Machine-learning estimates, not calculations

formula & theory & remark & result \\
\hline
W$_{5}$Si$_{3}$(110)/tetragonal MoO$_{2}$(100) junction & ML-estimated r2SCAN+rVV10 & - & work of interfacial separation 2.35 J/m2 \\
Cu$_{2}$CdGeSe$_{4}$(001)/GaAs(100) junction & ML-estimated r2SCAN+rVV10 & - & work of interfacial separation 1.22 J/m2 \\
Au(111)/LaMg$_{3}$(100) junction & ML-estimated r2SCAN+rVV10 & - & work of interfacial separation 2.83 J/m2 \\
cubic La(111)/LiGa(111) junction & ML-estimated r2SCAN+rVV10 & - & work of interfacial separation 1.48 J/m2 \\
YGa$_{2}$(11$\bar{2}$0)/InAs(111)A junction & ML-estimated r2SCAN+rVV10 & this method failed a lab check: work of separation & work of interfacial separation 1.93 J/m2 \\
TaSb$_{2}$(10$\bar{1}$)/MgF$_{2}$(101) junction & ML-estimated r2SCAN+rVV10 & this method failed a lab check: work of separation & work of interfacial separation 0.3 J/m2 \\
InN(0001)A/RbYS$_{2}$(0001) junction & ML-estimated r2SCAN+rVV10 & - & work of interfacial separation 0.28 J/m2 \\
Cu(001)/Sr-ended SrZrO$_{3}$(010) (orthorhombic perovskite type) interface & ML-estimated r2SCAN+rVV10 & this method failed a lab check: a work of adhesion's change between two substrates & work of separation (WoS) 1.03 J/m2 \\
Pa(110)/Rh$_{2}$P(111) junction & ML-estimated r2SCAN+rVV10 & - & work of interfacial separation 4.12 J/m2 \\
TaN(10$\bar{1}$0) [P$\bar{6}$2m]/V$_{3}$B$_{2}$(110) junction & ML-estimated r2SCAN+rVV10 & - & work of interfacial separation 4.92 J/m2 \\
HoRh(111)/Er(0001) junction & ML-estimated r2SCAN+rVV10 & - & work of interfacial separation 3.27 J/m2 \\
Y$_{2}$C(0001)/NbTe$_{2}$(20$\bar{1}$) junction & ML-estimated r2SCAN+rVV10 & - & work of interfacial separation 2.6 J/m2 \\
Mo(111)/AlP(111)B junction & ML-estimated r2SCAN+rVV10 & this method failed a lab check: work of separation & work of interfacial separation 3.36 J/m2 \\
CsCl(110)/ZnCr$_{2}$O$_{4}$(100) junction & ML-estimated r2SCAN+rVV10 & - & work of interfacial separation 0.7 J/m2 \\
CoAl(110)/FePd(101) junction & ML-estimated r2SCAN+rVV10 & - & work of interfacial separation 4.06 J/m2 \\
Pnma Pt2Ge3(201) on P-3m1 ZrTe2(0001) & ML-estimated r2SCAN+rVV10 & - & work of interfacial separation 0.59 J/m2 \\
LaCuO$_{3}$(11$\bar{2}$0)/fcc Co(110) junction & ML-estimated r2SCAN+rVV10 & - & work of interfacial separation 3.06 J/m2 \\
Ag(111)/TeO$_{2}$(110) junction & ML-estimated r2SCAN+rVV10 & this method failed a lab check: work of separation & work of interfacial separation 0.58 J/m2 \\
Pt$_{2}$Si(101)/PdGa(111) junction & ML-estimated r2SCAN+rVV10 & - & work of interfacial separation 3.15 J/m2 \\
Pd(100)/hexagonal NbN(10$\bar{1}$2) junction & ML-estimated r2SCAN+rVV10 & - & work of interfacial separation 4.52 J/m2 \\
Zr$_{2}$InN(0001)/SrIn$_{2}$O$_{4}$(001) junction & ML-estimated r2SCAN+rVV10 & this method failed a lab check: work of separation & work of interfacial separation 3.81 J/m2 \\
YB$_{12}$(110)/Ca$_{2}$PI(10$\bar{1}$4) junction & ML-estimated r2SCAN+rVV10 & this method failed a lab check: work of separation & work of interfacial separation 1.5 J/m2 \\
CaHBr(001)/CuCrO$_{2}$(1$\bar{1}$02) junction & ML-estimated r2SCAN+rVV10 & - & work of interfacial separation 0.33 J/m2 \\
RuB$_{2}$(110)/TiH$_{2}$(101) junction & ML-estimated r2SCAN+rVV10 & - & work of interfacial separation 3.15 J/m2 \\